1. Ag2SeS3 (Cc), (010) surface, from the bulk band edges: ML-r2SCAN electron affinity χ 4.22 eV
2. (010)-oriented HfAlO3F surface (No. 7), from the bulk band edges: ML-r2SCAN electron affinity χ 2.42 eV
3. NaAg3S2 (C2/m), (010) surface, from the bulk band edges: ML-HSE06 electron affinity χ 4.22 eV
4. InSbS3 (C2/m), (100) surface, from the bulk band edges: ML-r2SCAN+rVV10 electron affinity χ 4.54 eV
5. Ag2ZnSiTe2S2 (C2), (100) surface, from the bulk band edges: ML-HSE06 electron affinity χ 3.59 eV
6. KU2P3O14 (Pbcn), (010) surface, from the bulk band edges: ML-r2SCAN electron affinity χ 5.07 eV
7. Ca3PtP2 (Pnma), (001) surface, from the bulk band edges: ML-r2SCAN+rVV10 electron affinity χ 2.23 eV
8. calcium sulfate (CaSO4) (No. 63), (131) face, from the bulk band edges: ML-HSE06 electron affinity χ 0.57 eV
9. (110)-oriented Cs4PoSe surface (No. 123), from the bulk band edges: ML-HSE06 electron affinity χ 1.19 eV
10. Sr2CePtO6 (Fm-3m), (111) surface, from the bulk band edges: ML-HSE06 electron affinity χ 2.30 eV
11. (010)-oriented AgMoO6As surface (No. 14), from the bulk band edges: ML-r2SCAN electron affinity χ 5.15 eV
12. (102)-oriented SCuSeF surface (No. 129), from the bulk band edges: ML-r2SCAN electron affinity χ 4.66 eV
13. (110)-oriented PdS2O5 surface (No. 15), from the bulk band edges: ML-r2SCAN+rVV10 electron affinity χ 4.64 eV
14. (11-2)-oriented Ba2ZnB2O6 surface (No. 12), from the bulk band edges: ML-HSE06 electron affinity χ 0.43 eV
15. (102)-oriented C6H12Cl2O6P2Cu2 surface (No. 14), from the bulk band edges: ML-r2SCAN+rVV10 electron affinity χ 3.99 eV
16. (102)-oriented C17H21BrO surface (No. 4), from the bulk band edges: ML-r2SCAN electron affinity χ 1.90 eV